Estimates, from a fitted model

# ML-estimated Debye temperature [K]
Ni0.8Co0.2SbS 320
Se5SiB2 198
PtZnBa3O6 324
Zr0.83Cr2.17 416
TmSi2Pd2 316
Mo5B2.7Si0.3 556
PtYbP 227
PInCu2 264
Ga3Mo7 463
RbAs2 159
LaRh3Si0.15B0.85 291
AsCrRu 374
Ti5Ge2Al 467
CaGe2(BiO4)2 326
Ni2Sb9 219
Ti5Nb5GeIr2 372
B8Fe3Hf7 487
Co5Te 325
cubic Al0.71Ga0.29As (F-43m) 371
Cu3Si2Te6 203
Re4Al12Zr3 425
Ho0.16Ta0.64CoSb 326
CsS2 132
AgYSe2 215
CuCe5Ge3 210
Hf3BPb 268
tetragonal Zr2Ni0.3Fe0.7 (I4/mcm) 247
CoYGe3 337
cubic PPd2Sn (Fm-3m) 211
LiNO2 359
TiAlV2 426
Ni4TlZr 327